{"compound": "YMg2ScSb4Pd8", "space_group": "No. 157", "method": "ML-r²SCAN", "reflectance (550 nm) [%]": 46.3}
{"compound": "Ca2Ag4Ga3Sn", "space_group": "P-4m2", "method": "ML-r²SCAN", "reflectance (550 nm) [%]": 69.9}